Bi6MgSc3O18 (P1) | ML-r2SCAN shifted to the HSE06 gap | birefringence at 589 nm: 0.29
LiPaCl6 (C2/m) | ML-r2SCAN+rVV10 shifted to the HSE06 gap | birefringence at 589 nm: 0.034
Ta3O7F (Cmmm) | ML-r2SCAN shifted to the HSE06 gap | birefringence at 589 nm: 0.37
Pb2(SrO4)F2 (C2/c) | ML-r2SCAN shifted to the HSE06 gap | birefringence at 589 nm: 0.140
SbAsS3 (Pnma) | ML-r2SCAN+rVV10 shifted to the HSE06 gap | birefringence at 589 nm: 0.92
AsOBr (P2_1/c) | ML-r2SCAN+rVV10 shifted to the HSE06 gap | birefringence at 589 nm: 0.237
Sr2Ca4ZrGe2I8 (C2/m) | ML-r2SCAN shifted to the HSE06 gap + spin-orbit coupling | birefringence at 589 nm: 0.50
Cs3Sc3US8 (R-3m) | ML-r2SCAN+rVV10 shifted to the HSE06 gap | birefringence at 589 nm: 0.205